These calculated values have been blurred a little, so none is exact

{"compound": "BN", "space_group": "F-43m", "system": "Zr interstitial migration, zinc-blende, q=+4", "method": "approximate r2SCAN", "remark": "In r2SCAN a form with the displaced host atom further from the guest, or the host further rearranged, lies up to 0.6 eV below the lowest compact form", "migration energy (Em) for three-dimensional transport [eV]": 3.72}
{"compound": "ZnS", "space_group": "F-43m", "system": "Ge interstitial migration, zinc-blende, q=0", "method": "approximate HSE06", "migration energy (Em) for three-dimensional transport [eV]": 0.93}
{"compound": "Si3N4", "space_group": "P63/m", "system": "Pd migration by the interstitial mechanism, β-phase, charge 0", "method": "approximate HSE06", "migration barrier Em in the [0 0 1] direction [eV]": 0.37}
{"compound": "Y2O3", "space_group": "Ia-3", "system": "Cu interstitial migration, bixbyite, q=+1", "method": "approximate HSE06", "remark": "The test that the top is a first-order saddle didn't settle", "migration energy (Em) for three-dimensional transport [eV]": 0.71}
{"compound": "Ga2O3", "space_group": "C2/m", "system": "Mo interstitial migration, β-phase, q=+4, unpaired electrons: 2", "method": "approximate r2SCAN", "remark": "r2SCAN's barrier changed by +0.31 eV from the smaller supercell to the larger, so it may not be converged in the cell's size; In r2SCAN a form with the displaced host atom further from the guest, or the host further rearranged, lies up to 0.3 eV below the lowest compact form", "migration barrier Em in the [0 0 1] direction [eV]": 1.31}
{"compound": "BeO", "space_group": "P63mc", "system": "Ga migration by the vacancy mechanism, wurtzite, on Be's site, paired with a vacancy of Be, charge -1", "method": "approximate r2SCAN", "migration energy barrier Em parallel to the (0 0 1) plane [eV]": 1.67}
{"compound": "AlN", "space_group": "P63mc", "system": "Sn interstitial migration, wurtzite, q=+4", "method": "approximate r2SCAN", "remark": "r2SCAN's barrier changed by -0.40 eV from the smaller supercell to the larger, so it may not be converged in the cell's size; In r2SCAN a form with the displaced host atom further from the guest, or the host further rearranged, lies up to 0.5 eV below the lowest compact form", "migration energy barrier Em parallel to the (0 0 1) plane [eV]": 2.21}
{"compound": "GeO2", "space_group": "P42/mnm", "system": "Sb migration by the interstitial mechanism, rutile, charge +5", "method": "approximate r2SCAN", "migration barrier Em in the [0 1 0] direction [eV]": 2.45}
{"compound": "WS2", "space_group": "P63/mmc", "system": "Hf migration by the interstitial mechanism, bulk 2H, charge 0", "method": "approximate HSE06", "remark": "In r2SCAN a form with the displaced host atom further from the guest, or the host further rearranged, lies up to 0.2 eV below the lowest compact form; If the spin changes on the way, to 2 unpaired electrons, the barrier in r2SCAN could be as low as 0.64 eV; If the spin changes on the way, to 2 unpaired electrons, the barrier in HSE06 could be as low as 0.69 eV", "migration energy barrier Em parallel to the (0 0 1) plane [eV]": 1.12}
{"compound": "ordered Hf0.5Zr0.5O2", "space_group": "Pc", "system": "H interstitial migration, ordered ferroelectric, q=-1", "method": "approximate HSE06", "migration barrier Em in the [0 0 1] direction [eV]": 0.71}
{"compound": "GaSb", "space_group": "F-43m", "system": "O interstitial migration, zinc-blende, q=0", "method": "approximate HSE06", "migration energy (Em) for three-dimensional transport [eV]": 1.06}
{"compound": "Al2O3", "space_group": "R-3c", "system": "Sn interstitial migration, corundum, q=0", "method": "approximate r2SCAN", "remark": "In r2SCAN a form with the displaced host atom further from the guest, or the host further rearranged, lies up to 0.4 eV below the lowest compact form", "migration energy (Em) for three-dimensional transport [eV]": 1.56}